# Estimates from a network trained on simulations for real and hypothetical materials (not calculations)

When Ag₂AuCrS₄ (P4/m, tetragonal) (temperature: 300) is calculated with ML-r2SCAN, the direction-averaged phonon thermal conductivity of the isotopically pure crystal at room temperature from the Boltzmann transport equation with r2SCAN is 2.56 W/(m K).

We ran ML-r²SCAN+U on MnNbCo₃H₄F₉ (Cmmm, orthorhombic) (at T = 300 K) and found that its isotopically pure κ_ph is 3.8 W/(m K).

We ran ML-r2SCAN on SrNdMgTaO₆ (Pc, monoclinic) and found that its direction-averaged phonon thermal conductivity of the isotopically pure crystal at room temperature from the Boltzmann transport equation with r2SCAN is 3.8 W/(m K).

We ran ML-r²SCAN+rVV10 on CaCo2O4 (P21/m) and found that its direction-averaged phonon thermal conductivity of the isotopically pure crystal at room temperature from the Boltzmann transport equation with r2SCAN is 33 W/(m K).